Estimates, from a fitted model

# ML-estimated elastic constant C12 [gigapascals]; ML-estimated formation enthalpy [eV/atom]; ML-estimated shear modulus [GPa]; ML-estimated Debye temperature [K]
RbCaCl3 | 11 -2.6 12.5 230
Fm-3c GdNi13 | 120 -0.14 79 409
Dy2 Eu1 | 17 -0.04 13.7 138
Pd0.9Ru0.1 | 140 0.03 57 289
C2 Ge1 Ti5 | 110 -0.9 113 596
Ag1 As1 Lu3 S14 Sb3 | 24 -0.8 18.0 220
V0.95Cr0.05 | 120 -0.03 44.7 400
Co1 F7 Ir1 K1 | 28 -2.2 19.0 255
Cl4 Dy1 Rb1 | 12 -2.5 8.7 169
Ge2 S1 | 22 -0.24 22.9 274
As1 Cd3 Cl1 S4 | 30 -0.65 16.6 214
La1 Nb1 | 46 0.06 19.8 167
Zr(TeO4)2 | 80 -1.8 80 489
Fm-3m Ag0.7Na0.3Br | 23 -0.9 8.1 149
Fe0.59Mn0.41 | 100 -0.03 75 432
GdFe3CoB6C2 | 130 -0.38 119 605